Surrogate-model predictions

When a film of P6/mmm NdGa2(0001) on Pm-3n W(100) is calculated with ML-r2SCAN+rVV10, the work of separation is 3.9 J/m². When a film of P63/mmc PdTe(10-11) on P63mc CdS(10-10) is calculated with ML-r2SCAN+rVV10 (remark: this method failed a lab check: work of separation), the work of separation is 0.7 J/m². We ran ML-r2SCAN+rVV10 on a film of Pm-3m ThRh3(111) on Pm-3m ScAl3(111) and found that its work of separation is 4 J/m². When Fd-3m LaRu2(111) on P63/mmc Pt2B(0001) is calculated with ML-r2SCAN+rVV10, the work of separation is 3.3 J/m². We ran ML-r2SCAN+rVV10 on a film of Fm-3m Fe3Si(111) on P-6m2 WN(0001) and found that its work of separation is 5.4 J/m². When Al(111)/ZrO2(001) (tetragonal zirconia structure) is calculated with ML-r2SCAN+rVV10 (remark: this method failed a lab check: a work of adhesion's change between two substrates), the work of separation is 1.3 J/m². When a film of P-6m2 MoC(10-10) on P-6m2 MoP(10-10) is calculated with ML-r2SCAN+rVV10, the work of separation is 2.8 J/m². When Ag(111)/WSi2(101) (molybdenum disilicide structure) is calculated with ML-r2SCAN+rVV10 (remark: this method has passed no lab check, and failed one on pairs that react), the work of separation is 2.2 J/m². When a film of Pnma PdGe(011) on Fm-3m Pt(100) is calculated with ML-r2SCAN+rVV10, the work of separation is 3.6 J/m². We ran ML-r2SCAN+rVV10 on Pm-3m TiTc(110) on I4/mmm Nd2O2Te(103) (remark: this method failed a lab check: work of separation) and found that its work of separation is 1.9 J/m². When a film of Cmcm ScSi(010) on Pnma Pt3Ge2(001) is calculated with ML-r2SCAN+rVV10, the work of separation is 2.5 J/m². When a film of Pnma Sn2S3(001) on F-43m BN(110) is calculated with ML-r2SCAN+rVV10, the work of separation is 0.5 J/m². We ran ML-r2SCAN+rVV10 on a film of Fm-3m LiF(100) on Immm Rb2PtS2(011) and found that its work of separation is 0.3 J/m². When a film of Pm-3m Po(100) on P-31c Ti6O(0001) is calculated with ML-r2SCAN+rVV10, the work of separation is 2.7 J/m². When Cmmm Ta5B6(111) on Fm-3m ThP(100) is calculated with ML-r2SCAN+rVV10, the work of separation is 2.5 J/m². We ran ML-r2SCAN+rVV10 on Ag(001)/Li3PO4(010) (lithiophosphate structure) (remark: this method failed a lab check: a work of adhesion's change between two substrates) and found that its work of separation is 0.5 J/m². When a film of I-42d CdGeAs2(101) on I-42m Cu2CdSiTe4(001) is calculated with ML-r2SCAN+rVV10, the work of separation is 0.5 J/m². When Pm-3m TmAu(111) on P6/mmm SrAg5(0001) is calculated with ML-r2SCAN+rVV10, the work of separation is 2.1 J/m². When a film of P63/mmc Ta2GaC(0001) on Fm-3m Ag(110) is calculated with ML-r2SCAN+rVV10, the work of separation is 3.1 J/m². We ran ML-r2SCAN+rVV10 on a film of R-3m RbTmO2(0001) on Fd-3m Si(111) and found that its work of separation is 0.5 J/m². We ran ML-r2SCAN+rVV10 on a film of P63/mmc Ti(0001) on Pm-3m CoGa(110) and found that its work of separation is 4.5 J/m². We ran ML-r2SCAN+rVV10 on a film of Pbcn Mo2C(010) on Fd-3m YNi2(110) and found that its work of separation is 4.3 J/m². We ran ML-r2SCAN+rVV10 on Fm-3m YH2(110) on I41/a BaWO4(101) (remark: this method failed a lab check: work of separation) and found that its work of separation is 1.1 J/m². When a film of I41/a CaZnF4(001) on Fm-3m SrPo(100) is calculated with ML-r2SCAN+rVV10, the work of separation is 0.6 J/m².